Properties predicted by machine learning.

With ML-r2SCAN+rVV10, we obtain for RbPaO3 (space group Pm-3m) a hole effective mass of 1.07 mₑ.

With ML-r2SCAN+rVV10 with HSE06 band edges, we obtain for the rutile-structured magnesium fluoride (110)–silver(111) interface a φBn of 2.78 eV.

With ML-PBEsol + spin-orbit coupling, we obtain for PdGa2 (space group Pnnm) a bulk resistivity at room temperature of 17.8 micro-ohm cm.

With ML-r2SCAN+rVV10, we obtain for K3TaPo3Se (space group R3m) a static εr of 7.9.

With ML-r²SCAN, we obtain for a crystalline Hf3TiC4 electrode on amorphous hafnium silicate, interfacial oxygen 7 nm⁻² (remark: a learned potential made the glass; this method failed a lab check) a metal gate effective work function of 4.06 eV.

Calculations on Ba2ScPd4Sn3 (space group P-4m2) with ML-r²SCAN yield a formation energy per atom of -0.78 eV per atom.

With an ML model of a dielectric-dependent hybrid + spin-orbit coupling, we obtain for a β-Al1.25In0.25Ga0.5O3/β-AlxIn1−xGaO3 (x = 0.75) heterostructure, coherently strained to (010)-oriented β-AlGaO3 (remark: this method failed a lab check) a barrier height for electrons going from β-Al1.25In0.25Ga0.5O3 to β-Al0.75In0.25GaO3 of -0.24 eV.

Calculations on Zr2SnSe (space group P63/mmc) with ML-GGA-PBEsol yield a formation energy per atom of -0.94 eV per atom.

Calculations on a dilute Sn impurity in elemental rhodium (space group Fm-3m) with ML-r²SCAN yield an impurity solution energy relative to its pure element of -0.70 eV.

Calculations on amorphous Ge38Si20Ta42 with ML-r2SCAN+rVV10 (remark: a learned potential made the glass) yield an E-modulus of 138 GPa.

With ML-HSE, we obtain for manganese monotelluride (space group P63mc) an electronic part of the relative permittivity (εel) of 5.96.

Calculations on the (001) surface of NaRh5Ge3 (space group Cmcm) with ML-RPBE yield a chlorine adsorption energy calculated with the RPBE functional of -1.26 eV.

With ML-r²SCAN, we obtain for the (211) surface of Ba4PdGa4 (space group P42/nmc) a surface energy of 0.53 J/m^2.

Calculations on Tb6GeV5O24 (space group Imm2) with ML-HSE (remark: 4f levels left out) yield a predicted VBM–CBM gap of 1.28 eV.

Calculations on a P-6m2 molybdenum phosphide (10-10)/R-3m Bi2Te2Se(0001) stack with ML-r2SCAN+rVV10 with HSE06 band edges (remark: this method failed a lab check) yield a φBn of -0.37 eV.

Calculations on amorphous Hf64Co19La17 oxide with ML-r2SCAN+rVV10 (remark: a learned potential made the glass) yield a dens. of 8.34 g/cm3.

Calculations on a P-3m1 platinum ditelluride (0001)/P-3m1 MgAl2C2(0001) stack with ML-r2SCAN+rVV10 with HSE06 band edges (remark: this method failed a lab check) yield a φBn of 2.24 eV.

Calculations on a (100)-oriented Y6Ni2O surface (space group Fm-3m) with ML-GGA-PBEsol yield a surface energy of 1.09 J/m^2.

With ML-r²SCAN, we obtain for Li2ZnF4 (space group Pnma) an electronic part of the relative permittivity (εel) of 2.09.

Calculations on F incorporated on the Te sublattice (FTe) in calcium monotelluride (space group Pnma) with ML-HSE (remark: further charges may be stable) yield a charge-state transition level (+/0) referenced to the VBM of 1.98 eV.

Calculations on a neutral H vacancy (VH) in strontium hydride fluoride (space group Fddd) (hydrogen chemical potential at its upper limit) with ML-r²SCAN yield an E_form of 1.99 eV.

Calculations on a-Ga42.3O46.2N11.5 with ML-r²SCAN (remark: a learned potential made the glass) yield a formation energy per atom (ΔEf) of -1.90 eV per atom.

Calculations on the (01-12) surface of Lu4Hf3O12 (space group R-3) with ML-r²SCAN yield an IP of 5.62 eV.

Calculations on a (111)-oriented VAu3 surface (space group Pm-3m) with ML-RPBE yield a DFT-RPBE OH adsorption energy of -0.55 eV.

With ML-r²SCAN, we obtain for TiAl on AlAs(001) an interfacial energy σ of 0.69 J/m^2.

With ML-r2SCAN and r2SCAN+rVV10, we obtain for Ba3SeS2 (space group P-3m1) an electronic part of the relative permittivity (εel) of 4.55.

Calculations on Au(111) on KMgF3(110) (cubic perovskite structure) with ML-r2SCAN+rVV10 with HSE06 band edges yield a φBn of 4.29 eV.

Calculations on Se3Mn2Pt (space group P4/mmm) with ML-r²SCAN yield a predicted VBM–CBM gap of 0.00 eV.

With ML-GW (G0W0@r2SCAN), we obtain for Zn3SSe2 (space group Cc) a predicted VBM–CBM gap of 2.99 eV.

With ML-r2SCANh, we obtain for barium metavanadate (space group C2221) a static εr of 15.8.

With ML-HSE, we obtain for Mg incorporated on the Cu sublattice (MgCu) in copper disulphide (space group Fdd2) (remark: further charges may be stable) a charge-state transition level (+/0) referenced to the VBM of 1.39 eV.

With ML-r²SCAN, we obtain for Ga in Al at 900 K a grain boundary segregation free energy of -0.24 eV.